Approximate values from a learned model for possibly hypothetical materials (not calculations):

Calculations on NaCuHgSiS4 [I-4] with ML-r2SCAN meta-GGA yield a static k value of 13.1.
With ML-r2SCAN meta-GGA, we obtain for Ba2PdSe2F2 [No. 139] a plasma frequency ωp of 2.41 eV.
Calculations on a holmium dopant on a silicon site in Ba2SiAs4 [#122] with ML-HSE06 hybrid DFT (remark: further charges may be stable; 4f levels left out) yield an acceptor ionization energy (0/−) of 0.30 eV.
Calculations on cobalt containing dissolved hydrogen at 900 kelvin with ML-r2SCAN meta-GGA yield a Gibbs energy of GB segregation of -0.20 eV.
With ML-r2SCAN+rVV10 with HSE06 band edges, we obtain for Ag(110) [Fm-3m] deposited on BaSe3(101) [P-421m] (remark: this method failed a lab check) a barrier height ΦBn of 0.66 eV.
With ML-r2SCAN meta-GGA, we obtain for Sr2Si2PAs3 [No. 7] a predicted energy gap of 1.02 eV.
With ML-RPBE, we obtain for the CoRhGa2(001) surface [No. 123] a DFT (RPBE) adsorption energy for H* of -0.20 eV.
With ML-r2SCAN meta-GGA, we obtain for FeAsTe [No. 14] a static k value of 32.7.
Calculations on YZr7Al16Ru8 [No. 31] with ML-r2SCAN meta-GGA yield a predicted energy gap of 0.00 eV.
Calculations on the Te_F defect in Sr3ZnHg2As6F44 [No. 44] with ML-HSE06 hybrid DFT (remark: further charges may be stable) yield an acceptor ionization energy (0/−) of 4.28 eV.
Calculations on the Hf2CuC(110) surface [No. 63] with ML-RPBE yield a DFT (RPBE) adsorption energy for O* of -2.29 eV.
Calculations on Ti4AlB [P4/mcc] with ML-r2SCAN, quasi-harmonic to first order yield a mean linear thermal expansion coefficient at 300 K from r2SCAN of 7.7 10⁻⁶/K.
Calculations on ZnTiSiO5 [No. 2] with ML-r2SCAN+U, with HSE06's ε∞ yield a static k value of 29.2.
Calculations on the As–Fe exchange defect in Sc3As2Fe3 [No. 63] (charge: 0) with ML-r2SCAN meta-GGA yield a ΔE for site exchange of a nearby atom pair of 2.12 eV.
With ML-r2SCAN0, we obtain for SrSn(PO4)2 [No. 12] a predicted energy gap of 7.14 eV.
Calculations on the Ge_Sb defect in BiSbTe3 [No. 10] (in the growth that favours it most) with ML-r2SCAN+rVV10 with HSE06 band edges (remark: further charges may be stable) yield a formation energy with the Fermi level at midgap of -0.01 eV.